Values estimated by a neural network for real and hypothetical materials.

compound  theory  remark  result
a-Te₀.₃₅Ge₀.₃₂Se₀.₂₂As₀.₁₁  ML-r²SCAN+D3  a learned potential made the glass  estimated gap without tail states 1.11 eV
amorphous Si67Sc30Y3 oxynitride with 27% N  ML-hybrid DFT (HSE06)  a learned potential made the glass  estimated gap with tail states 4.38 eV
amorphous Ge26Ga11S56Se7  ML-hybrid DFT (HSE06)  a learned potential made the glass  estimated gap without tail states 2.73 eV
amorphous Si45Al38Sc17 oxide  ML-DFT (r2SCAN)  a learned potential made the glass  estimated gap with tail states 4.30 eV